## a-Si$_{25.5}$K$_{9.1}$Na$_{6.6}$O$_{58.8}$
ML-r2SCAN+rVV10 results
remark: a learned potential made the glass
density ρ: 2.26 g/cc

## a-Si$_{24.3}$Y$_{10.9}$O$_{64.9}$
ML-r2SCAN+rVV10 results
remark: a learned potential made the glass
density ρ: 3.26 g/cc